Estimates for ideal, clean interfaces

cubic YbHg (100) covered by γ′-Cu3Al (001) was studied in ML-predicted r²SCAN+rVV10, where its work of separation equals 2.54 J/m².

rhombohedral PdCoO2 (0001) covered by cubic MgPd (111) was studied in ML-predicted r²SCAN+rVV10, where its work of separation equals 3.77 J/m².

Within ML-predicted r²SCAN+rVV10, tetragonal FeF2 (101) covered by α-Ta (110) (remark: this method failed a lab check: work of separation) is found to have a work of separation of 2.18 J/m².

CrB-type NiB (010) covered by hexagonal HfB2 (10-11) was studied in ML-predicted r²SCAN+rVV10, where its work of separation equals 3.55 J/m².

Pm-3m ScPt3(111) on Pmmn RuB2(001) was studied in ML-predicted r²SCAN+rVV10, where its work of separation equals 3.69 J/m².

Within ML-predicted r²SCAN+rVV10, rhombohedral Bi2Se3 (0001) covered by trigonal Ta2C (0001) (remark: this method failed a lab check: work of separation) is found to have a work of separation of 2.67 J/m².

Within ML-predicted r²SCAN+rVV10, rhombohedral MgAl2Se4 (0001) covered by bcc K (111) (remark: this method failed a lab check: work of separation) is found to have a work of separation of 0.35 J/m².

trigonal La2O2S (0001) covered by cubic Cs2SnCl6 (111) was studied in ML-predicted r²SCAN+rVV10, where its work of separation equals 0.37 J/m².